Properties predicted by machine learning for real and hypothetical materials (not simulated directly)

Compound & Space group & Method & Static dielectric constant \\
\hline
InAl2N3 & Cmc21 & ML-DFT (r2SCAN) & 9.5 \\
mercury bismuth fluoride HgBi$_{2}$F$_{8}$ & C2/m & ML-DFT (r2SCAN) & 26.7 \\
MoAs$_{2}$O$_{6}$ & C2/m & ML-r²SCAN+U, with HSE06's ε∞ & 14.9 \\
titanium tin osmium oxide Ti$_{3}$Sn$_{12}$OsO$_{32}$ & Fmmm & ML-DFT (r2SCAN) & 17.8 \\
CsCuUS3 & Cmcm & ML-r²SCAN and r²SCAN+rVV10 & 11.3 \\
HgTeS3 & R3c & ML-r²SCAN and r²SCAN+rVV10 & 22.9 \\
LiNiO2 & P21/m & ML-r²SCAN+U and PBEsol+U & 17.0 \\
Mg3In2S6 & R3 & ML-r²SCAN and r²SCAN+rVV10 & 7.6 \\